ML-r2SCAN+rVV10 gives a WC-type MoP(0001)/orthorhombic PbBi2S4(001) stack (remark: this method failed a lab check) an ideal work of separation (W_sep) of 2.82 J/m2.